| Compound | Symmetry | Functional | Conduction spin splitting coefficient α [eV Å] |
|---|---|---|---|
| CaAgLaS3 | P21/m | ML-r2SCAN+SOC | 0.0000 |
| Ca4SnGe | P4/mmm | ML-r2SCAN+SOC | 0.0000 |